| Crystal | Symmetry | Theory | Result |
|---|---|---|---|
| Bi2O2Se | I4/mmm | ML-HSE | electronic contribution to the dielectric constant 10 |
| KSO3 | P21/c, No. 14 | ML-r²SCAN | electronic contribution to the dielectric constant 2.2 |
| KNa3GeNb2TeO12 | R3 | ML-HSE | electronic contribution to the dielectric constant 3.6 |
| magnesium tellurite (MgTeO3) | P21, No. 4 | ML-r²SCAN | electronic contribution to the dielectric constant 3.3 |
| C10H8Br2CdN2 | C2/c, No. 15 | ML-r²SCAN | electronic dielectric permittivity ε_el (r2SCAN meta-GGA) 3.3 |
| magnesium nitrate (Mg(NO3)2) | Pa-3, No. 205 | ML-HSE | electronic contribution to the dielectric constant 2.3 |
| Ba4CoTiO8 | I4mm, No. 107 | ML-HSE | electronic contribution to the dielectric constant 5.1 |
| SrGd2Al2O7 | I4/mmm, No. 139 | ML-r2SCAN and HSE06 | electronic contribution to the dielectric constant 3.8 |
| ZrV2Se4 | Cm, No. 8 | ML-HSE | electronic contribution to the dielectric constant 10 |
| BaAg2GeSe4 | I222, No. 23 | ML-r²SCAN | electronic dielectric permittivity ε_el (r2SCAN meta-GGA) 7.1 |
| Ag6WO6 | R-3 | ML-r²SCAN | electronic contribution to the dielectric constant 6.7 |
| LiGdP4O12 | C2/c | ML-HSE | electronic contribution to the dielectric constant 2.5 |
| Ba3Ge3MoO12 | Pmma, No. 51 | ML-HSE | electronic contribution to the dielectric constant 3.2 |
| Ge3SbAuS4O4 | P42/mbc, No. 135 | ML-r²SCAN | electronic contribution to the dielectric constant 4.7 |
| Y9Lu2Ni3BiS21 | P63, No. 173 | ML-HSE | electronic contribution to the dielectric constant 6.9 |
| Nd2La2O7 | Pnma, No. 62 | ML-r2SCAN+U and HSE06 | electronic contribution to the dielectric constant 4.0 |